Surrogate-model predictions

According to surrogate r2SCAN+rVV10, the Tl(0001)–Si-terminated V3Si(111) interface (remark: this method has passed no lab check, and failed one on pairs that react) has an interfacial work of separation of 1.8 J/m2.

At the surrogate r2SCAN+rVV10 level, Fm-3m HoTe(100) on F-43m SiC(110) (remark: this method failed a lab check: work of separation) shows an interfacial work of separation of 1.7 J/m2.

At the surrogate r2SCAN+rVV10 level, P42/mnm TaO2(100) on Pm-3m FeRh(110) shows an interfacial work of separation of 1.4 J/m2.

According to surrogate r2SCAN+rVV10, Pnnm InS(100) with a F-43m CdS(100) overlayer has an interfacial work of separation of 0.2 J/m2.

According to surrogate r2SCAN+rVV10, C2/m Ni3Sn4(20-1) with a P63/mmc Mg(10-10) overlayer has an interfacial work of separation of 1.8 J/m2.

According to surrogate r2SCAN+rVV10, Pnma LaCrO3(110) with a Pm-3m NbIr3(111) overlayer (remark: this method failed a lab check: work of separation) has an interfacial work of separation of 2.1 J/m2.

According to surrogate r2SCAN+rVV10, P-3m1 CaMg2As2(0001) with a R-3m RbLaO2(10-14) overlayer has an interfacial work of separation of 0.9 J/m2.

At the surrogate r2SCAN+rVV10 level, I4/mmm TiGa3(001) with a P6/mmm LaCu2(0001) overlayer shows an interfacial work of separation of 2.8 J/m2.

According to surrogate r2SCAN+rVV10, P4/mmm MnIr(112) with a P42/n Hf3Ge(110) overlayer has an interfacial work of separation of 4.6 J/m2.

According to surrogate r2SCAN+rVV10, I41/a BaMoO4(101) with a C2/c Cu6Sn5(001) overlayer (remark: this method failed a lab check: work of separation) has an interfacial work of separation of 0.5 J/m2.

At the surrogate r2SCAN+rVV10 level, P4/mmm NbRu(111) on P-6m2 ZrTe(10-10) shows an interfacial work of separation of 2.2 J/m2.

At the surrogate r2SCAN+rVV10 level, P63mc Ru7B3(0001) with a P-6m2 ZrTe(11-20) overlayer shows an interfacial work of separation of 3.7 J/m2.